Properties predicted by machine learning for real and hypothetical materials (not simulated directly):

We ran ML-r2SCAN on B-doped W at 900 K and found that its ΔG_seg at grain boundaries is -3.4 eV.